Q: What does ML-r2SCAN give for cubic Eu3Ni4Ga4 in I-43m?
A: The G is 40.7 GPa.